Estimates for ideal, clean interfaces

When a film of hexagonal WC(11-20) on TiSi2(010) [Fddd] is calculated with ML-r2SCAN+rVV10, the work of separation is 4.07 J/m².

We ran ML-r2SCAN+rVV10 on a film of orthorhombic InGaN2(010) [wurtzite (10-10)] on orthorhombic CaCl2(100) and found that its work of separation is 0.59 J/m².